Output of a DFT surrogate for materials that may not exist (not calculations)

PdAg4 (No. 123); ML-DFT (r2SCAN); θD: 236 K
Al2TiO5 (Pnma); ML-hybrid DFT (HSE06); reflectivity below the band gap: 0.096
CaCu2V2O8 (No. 122), at 300 K; ML-DFT (r2SCAN); median heat-carrier lifetime: 4.6 ps
LaBrO4 (I41/a); ML-DFT (r2SCAN); αe: 5.2
CsKAl18Co4 (P6/mmm); ML-DFT (r2SCAN); Fermi-level DOS including spin-orbit effects: 0.262 per eV per atom
RbBaLaF6 (No. 174); ML-DFT (r2SCAN); energy separation ΔE to the next valence band: 0.001 eV
ScZrPt4Ga2 (P-6m2); ML-DFT (r2SCAN); plasma frequency along the direction where it is highest: 4.94 eV
Ga2ZrO5 (No. 63); ML-DFT (r2SCAN); bulk-to-shear modulus ratio: 2.84